In place of calculations or measurements, all entries below give a machine-learned model's estimate of what the named method would yield. Some random noise has been added.

For the nearest-neighbour pair of Zn occupying one Ga site and Al occupying one Ga site in wurtzite GaN, we find the ML-estimated HSE06 neutral complex binding energy to be about 0.63 eV.
In ML-estimated r2SCAN, the impurity-modified work of separation associated with an interface holding Ti at 0.14 monolayer coverage between Cu(111) and Ti-ended Mn5Si3-type Ti5Si3(10-11) (remark: not checked against measurements) is about 3.1 J/m2.
Method: ML-estimated HSE06; property: neutral binding energy (referenced to the two isolated neutral defects, positive if pairing is favoured); structure: a pair of adjacent defects in Sc2O3 comprising a vacancy on the Sc sublattice and an empty Sc lattice site; value: 0.28 eV.
Our ML-estimated HSE06 estimate of the interstitial-to-cluster binding energy for the Ag interstitial trapped by a cluster of three Zn substituted next to a vacancy in germanium (remark: all defects neutral) is 3.1 eV.
The best-site segregation energy obtained with ML-estimated r2SCAN for the As_Si substitutional defect at an interface site in the Pt (fcc)/SiGe(001) stack (remark: an idealized interface) is -0.72 eV.
ML-estimated r2SCAN | amorphous Dy2O3 on SiGe(001) with one vanadium atom in an interstitial position at the interface (remark: an idealized interface; a learned potential made the glass) | interface segregation energy (referenced to the dopant inside the semiconductor, negative if the best interface site attracts it) | -5.3 eV
According to ML-estimated r2SCAN, the impurity-modified work of separation for an interface holding 7.9 atoms/nm² of B between Al(111) and β-silicon nitride-type Si3N4(10-10) (remark: not checked against measurements) equals 1.96 J/m2.
If you need the incremental interstitial binding energy for a complex of one vacancy and one Al on adjoining lattice sites in Si (Fd-3m) after capturing a single Sc interstitial (remark: all defects neutral), ML-estimated HSE06 gives 2.58 eV.
In the ML-estimated r2SCAN description of a single Ru interstitial in the interfacial region of Hf3Si2 (U3Si2 type)/Si(111) (remark: an idealized interface), the interfacial segregation energy (energy at the preferred interface site, taking the semiconductor interior as zero) is -2.8 eV.
In this work, the pairing energy (isolated neutral defects minus neutral pair, positive if bound) for the Ru-on-B substitution as a nearest neighbour of a single Sb atom replacing As in BAs at the ML-estimated HSE06 level is about -0.3 eV.
At the ML-estimated r2SCAN+rVV10 level, the relaxed interfacial work of separation for the In(101)/Nb-ended 211 MAX-type Nb2AlC(0001) interface after the addition of O at a dose of 2.7e14 cm^-2 (remark: this method has passed no lab check, and failed one on pairs that react) is 2.4 J/m².
